Calculated results with some random noise added

Si2N2O [Cmc21], nearest-neighbor pair of a vacant O site and F at an O site
functional: approximate HSE06
binding energy (positive if they attract) (Fermi level at mid-gap): -0.39 eV

bulk hexagonal BN, B in place of one N atom next to interstitial H
functional: approximate HSE06
charge-conserving binding energy for B_N(0) + H_i(-1) → B_N–H_i(-1): 2.7 eV

anatase TiO2, Mg on Ti's site next to a vacancy of O
functional: approximate HSE06
remark: Mg_Ti–v_O(+2) is lower with its parts further apart; the host may rearrange around Mg_Ti–v_O(+2)
fixed-charge binding energy (q = +2): -0.07 eV

3C-SiC, Al on the Si site paired with substitutional N on the C sublattice
functional: approximate HSE06
binding energy with the Fermi level at mid-gap: 0.94 eV

silicon, As substituting for Si with a single C interstitial as its nearest neighbour
functional: approximate HSE06
binding energy when E_F lies at mid-gap: 0.48 eV

low quartz (SiO2), C on Si's site next to interstitial H
functional: approximate HSE06
binding energy (positive if they attract) (C_Si(0) + H_i(-1) → C_Si–H_i(-1)): 1.84 eV

α-GaN, aluminum replacing a gallium atom next to a gallium vacancy
functional: approximate HSE06
binding energy (attraction positive) for Al_Ga(0) + v_Ga(-2) → Al_Ga–v_Ga(-2): 0.31 eV

monoclinic HfO2 [P21/c], Y on Hf's site next to interstitial F
functional: approximate HSE06
remark: Y_Hf–F_i(0) can rearrange into a lower defect; the host may rearrange around Y_Hf–F_i(0); Y_Hf–F_i can rearrange into a lower defect; the host may rearrange around F_i(0); F_i can rearrange into a lower defect
binding energy in the neutral charge state: 0.29 eV

In0.5Ga0.5As, with In and Ga in alternate (001) planes (the real alloy is mostly random), 1NN complex of the Te_As substitutional defect with the V_As defect
functional: approximate HSE06
binding energy (positive if they attract) (Fermi level at the conduction band's bottom): -0.07 eV

HfZrO4 [Pc], Si substituting for Hf paired with the Si-on-Hf substitution at nearest-neighbour distance, an ordered alloy
functional: approximate HSE06
remark: the host may rearrange around Si_Hf–Si_Hf(+2)
Fermi-level-dependent binding energy at the host's own trapped hole's level: 0.52 eV

diamond, Si on C's site next to interstitial H
functional: approximate HSE06
remark: Si_C–H_i(0) is lower with its parts further apart
complex binding energy with E_F at mid-gap: -0.12 eV

wurtzite BeO, nearest-neighbour configuration of substitutional B on the Be site and F at a site normally held by O
functional: approximate HSE06
remark: B_Be–F_O can rearrange into a lower defect
energy released by the reaction B_Be(-1) + F_O(0) → B_Be–F_O(-1): 2.27 eV